A fitted model's guesses (not simulated directly).

## Hg4SSe3 (Pmn21)
ML-r2SCAN+rVV10 results
−ε′/ε″ (633 nm): 0.0

## CaGeRuZn2 (I-4m2)
ML-r2SCAN meta-GGA results
−ε′/ε″ (633 nm): 0.1